Surrogate-model predictions

- wurtzite GaN, single Ge atom replacing Ga adjacent to the Mn interstitial: ML-predicted HSE06 (remark: shallow levels aren't counted) energy of the +1/0 transition below the conduction band bottom 0.08 eV
- monoclinic ZrO2, Ta on Zr's site next to Ti on Zr's site: ML-estimated HSE06 (remark: shallow levels aren't counted) transition level below conduction band (+2/+1) 5 eV